Values estimated by a neural network for possibly hypothetical materials:

- crystalline AuBeN2/alumina gate stack: ML-r2SCAN (remark: a learned potential made the glass) unrelaxed interfacial separation energy per unit area 1.7 J/m^2
- crystalline W3TiN4/alumina gate stack, with 2 O/nm² at the interface: ML-r2SCAN (remark: a learned potential made the glass) unrelaxed interfacial separation energy per unit area 2.8 J/m^2
- crystalline Cr3Hf/zirconia gate stack: ML-r2SCAN (remark: a learned potential made the glass) unrelaxed interfacial separation energy per unit area 4.2 J/m^2
- Fe3Pd on amorphous ZrO2: ML-r2SCAN (remark: a learned potential made the glass) unrelaxed interfacial separation energy per unit area 1.5 J/m^2
- V3Ta on amorphous HfO2 with 7 O/nm² between them: ML-r2SCAN (remark: a learned potential made the glass) unrelaxed interfacial separation energy per unit area 3.1 J/m^2
- Au3Be/zirconia gate stack: ML-r2SCAN (remark: a learned potential made the glass) unrelaxed interfacial separation energy per unit area 1.8 J/m^2
- crystalline Cu3Zr/alumina gate stack: ML-r2SCAN (remark: a learned potential made the glass) unrelaxed interfacial separation energy per unit area 2.7 J/m^2
- crystalline RuIr/zirconia gate stack, with 7 O/nm² at the interface: ML-r2SCAN (remark: a learned potential made the glass) unrelaxed interfacial separation energy per unit area 1.6 J/m^2
- crystalline Zr3NiN4 on amorphous HfSiO4: ML-r2SCAN (remark: a learned potential made the glass) unrelaxed interfacial separation energy per unit area 1.5 J/m^2
- C3Cd/hafnium oxide gate stack: ML-r2SCAN (remark: a learned potential made the glass) unrelaxed interfacial separation energy per unit area 1.2 J/m^2
- W3Co/zirconia gate stack: ML-r2SCAN (remark: a learned potential made the glass) unrelaxed interfacial separation energy per unit area 3.2 J/m^2
- Ti3La on amorphous HfO2: ML-r2SCAN (remark: a learned potential made the glass) unrelaxed interfacial separation energy per unit area 3.2 J/m^2
- lanthanum/hafnium silicate gate stack: ML-r2SCAN (remark: a learned potential made the glass) unrelaxed interfacial separation energy per unit area 2.8 J/m^2
- AuIr/zirconia gate stack: ML-r2SCAN (remark: a learned potential made the glass) unrelaxed interfacial separation energy per unit area 0.8 J/m^2
- largely disordered NiZr/alumina gate stack, with 2 O/nm² at the interface: ML-r2SCAN (remark: a learned potential made the glass) unrelaxed interfacial separation energy per unit area 3.6 J/m^2
- Mo on amorphous ZrO2: ML-r2SCAN (remark: a learned potential made the glass) unrelaxed interfacial separation energy per unit area 2.8 J/m^2